- FeMg2BiO6 (R3): ML-HSE06 electronic dielectric constant 4.7
- AlPrO3 (Pna21): ML-r2SCAN electronic dielectric constant 4.0
- CaTiS3Cl12 (R3c): ML-HSE06 electronic dielectric constant 3.2
- TiN2F5 (Immm): ML-HSE06 electronic dielectric constant 2.1
- Cd3SnSe4 (Pm): ML-HSE06 electronic dielectric constant 7.5
- Ba2ScPaO6 (C2/m): ML-HSE06 electronic dielectric constant 4.0
- CoCaTe2O8 (Cmmm): ML-HSE06 electronic dielectric constant 3.9
- HoNaGeO4 (Pnma): ML-HSE06 electronic dielectric constant 2.9
- NbLiHO3 (P21/m): ML-HSE06 electronic dielectric constant 3.8
- C7H7BrOS (P212121): ML-HSE06 electronic dielectric constant 2.9
- Cr2SrK2O8 (Pmn21): ML-HSE06 electronic dielectric constant 2.9
- HfSc4Pb2O12 (C2/m): ML-r2SCAN and HSE06 electronic dielectric constant 4.4
- CuInSnS4 (I-4): ML-r2SCAN and r2SCAN+rVV10 electronic dielectric constant 7.1
- FeInN2 (P63/mmc): ML-r2SCAN r2SCAN-calculated ε_inf 12
- PtK2H4 (I4/mmm): ML-HSE06 electronic dielectric constant 2.8
- TlBiTiSnO6 (F-43m): ML-r2SCAN and HSE06 electronic dielectric constant 6.1
- SrBr2 (P-62m): ML-HSE06 electronic dielectric constant 3.4
- Ag2CdSiTe2S2 (C2): ML-HSE06 electronic dielectric constant 6.9
- Zn3Ga2S6 (P3m1): ML-r2SCAN and r2SCAN+rVV10 electronic dielectric constant 6.1
- PtHfO4 (I41/a): ML-PBE0 electronic dielectric constant 5.8
- Bi2HgRb2Te7 (R-3m): ML-r2SCAN electronic dielectric constant 14
- In2CS (I-42d): ML-r2SCAN electronic dielectric constant 9
- Ti5SrO11 (P21/c): ML-r2SCANh electronic dielectric constant 5.0
- Ga2BiN3 (Cc): ML-r2SCAN electronic dielectric constant 8